crystal; symmetry; functional; heat of formation [eV per atom]
La₁₃Bi₄Te₈Rh₅; R3̄m; ML-r2SCAN+rVV10; -1.4
Zr2W7C10; P4/mmm; ML-r²SCAN; -0.2
LaPt₄Al₆; P6̄m2; ML-r²SCAN; -1.1
TiSiAsS; I4/m; ML-r²SCAN; -0.7